Estimated by a model fitted to DFT

Crystal & Theory & Remark & W$_{sep}$ [J/m²] \\
\hline
NbN(10$\bar{1}$1) (P$\bar{6}$m2) grown on Ni$_{5}$Ge$_{3}$(110) (C2) & ML-predicted r2SCAN+rVV10 & - & 3.46 \\
P-3m1 Ta2C(0001) on P-3m1 SrMg2Sb2(0001) & ML-predicted r2SCAN+rVV10 & this method failed a lab check: work of separation & 2.06 \\
film of TiN(001) on WSi$_{2}$(110) & ML-predicted r2SCAN+rVV10 & this method has passed no lab check, and failed one on pairs that react & 2.02 \\
Ir$_{2}$P(110) (Fm$\bar{3}$m) grown on Be(10$\bar{1}$1) (P6$_{3}$/mmc) & ML-predicted r2SCAN+rVV10 & - & 4.07 \\
Nb$_{2}$C(100) (Pnma) grown on MgCN$_{2}$(01$\bar{1}$2) (R$\bar{3}$m) & ML-predicted r2SCAN+rVV10 & this method failed a lab check: work of separation & 1.31 \\
BiOCl(001) (P4/nmm) grown on La$_{4}$Ti$_{3}$O$_{12}$(10$\bar{1}$4) (R$\bar{3}$) & ML-predicted r2SCAN+rVV10 & - & 0.36 \\
LaOS(110) (Cmce) grown on CaSO$_{4}$(100) (Cmcm) & ML-predicted r2SCAN+rVV10 & - & 0.8 \\
Mo$_{2}$N(101) (I4$_{1}$/amd) grown on Ca(111) (Fm$\bar{3}$m) & ML-predicted r2SCAN+rVV10 & - & 2.45 \\
NiAl(110) on TiO2(001) (anatase structure) & ML-predicted r2SCAN+rVV10 & this method failed a lab check: a work of adhesion's change between two substrates & 1.2 \\
Fm-3m Be2C(111) on R-3 La4Ti3O12(0001) & ML-predicted r2SCAN+rVV10 & - & 1.68 \\
Cu$_{2}$CdSnTe$_{4}$(001) (I$\bar{4}$2m) grown on ZnFe$_{2}$O$_{4}$(100) (Fd$\bar{3}$m) & ML-predicted r2SCAN+rVV10 & - & 1.02 \\
Hf$_{5}$Si$_{3}$(0001) (P6$_{3}$/mcm) grown on BaAgP(0001) (P6$_{3}$/mmc) & ML-predicted r2SCAN+rVV10 & this method failed a lab check: work of separation & 2.18 \\
K$_{2}$Pt(110) (Fm$\bar{3}$m) grown on ScPtSb(110) (F$\bar{4}$3m) & ML-predicted r2SCAN+rVV10 & - & 1.28 \\
film of Be(0001) on rutile-type GeO$_{2}$(100) & ML-predicted r2SCAN+rVV10 & this method failed a lab check: a work of adhesion's change between two substrates & 1.01 \\
MoO$_{2}$(100) (P4$_{2}$/mnm) grown on Zr$_{2}$Se(100) (Pnnm) & ML-predicted r2SCAN+rVV10 & - & 1.54 \\
LaSb(100) (Fm$\bar{3}$m) grown on Zn$_{2}$V$_{2}$O$_{7}$(021) (C2/m) & ML-predicted r2SCAN+rVV10 & this method failed a lab check: work of separation & 1.03 \\